# Machine-learning estimates for known or invented materials (not calculations)

ML-r2SCAN+rVV10 and r2SCAN gives ScIn2Ag3Te6 (space group P-43m) a hole polaron binding of 11.5 meV.
ML-r2SCAN meta-GGA predicts that B8SeSO10 (space group R-3) has a hole polaron binding of 308 meV.
ML-r2SCAN meta-GGA predicts that ThIrSn (space group F-43m) has a hole polaron binding of 3.4 meV.
ML-r2SCAN meta-GGA predicts that Sr4Te3Se (space group P-4m2) has a hole polaron binding of 50 meV.